1. triclinic RuGa$_{5}$O$_{4}$ (P1): ML-r2SCAN direction-averaged coefficient of linear thermal expansion (CLTE) at room temperature 7.0 ppm/K
2. Ti3V5Ge5C2 (P1): ML-r2SCAN direction-averaged coefficient of linear thermal expansion (CLTE) at room temperature 8.2 ppm/K
3. cubic Bi$_{4}$Sc$_{2}$O$_{9}$ (Im$\bar{3}$): ML-r2SCAN+U direction-averaged coefficient of linear thermal expansion (CLTE) at room temperature 7.3 ppm/K
4. hexagonal Ti$_{14}$BS$_{4}$ (P$\bar{6}$m2): ML-r2SCAN, quasi-harmonic to first order α$_{V}$/3 at room temperature (r2SCAN) 8.6 ppm/K
5. rhombohedral Pt$_{3}$PdIrHf$_{3}$ (R$\bar{3}$m): ML-r2SCAN, quasi-harmonic to first order α$_{V}$/3 at room temperature (r2SCAN) 8.4 ppm/K
6. monoclinic In$_{2}$Au$_{4}$Ca$_{3}$ (C2/m): ML-r2SCAN, quasi-harmonic to first order α$_{V}$/3 at room temperature (r2SCAN) 17.4 ppm/K
7. SnSe (Pnma): ML-r2SCAN+rVV10 direction-averaged coefficient of linear thermal expansion (CLTE) at room temperature 13.2 ppm/K
8. NaAlZn4Cu4Pb2S12 (P21/c): ML-r2SCAN direction-averaged coefficient of linear thermal expansion (CLTE) at room temperature 12.9 ppm/K
9. monoclinic Mg$_{2}$BaSi$_{2}$O$_{7}$ (C2/c): ML-r2SCAN, quasi-harmonic to first order α$_{V}$/3 at room temperature (r2SCAN) 10.7 ppm/K
10. cubic W$_{5}$Ta$_{3}$ (Im$\bar{3}$m): ML-r2SCAN, quasi-harmonic to first order α$_{V}$/3 at room temperature (r2SCAN) 5.0 ppm/K
11. hexagonal Ir$_{3}$Cr (P$\bar{6}$m2): ML-r2SCAN direction-averaged coefficient of linear thermal expansion (CLTE) at room temperature 7.1 ppm/K
12. monoclinic NbSrBa$_{2}$O$_{6}$ (P2$_{1}$/c): ML-r2SCAN, quasi-harmonic to first order α$_{V}$/3 at room temperature (r2SCAN) 11.4 ppm/K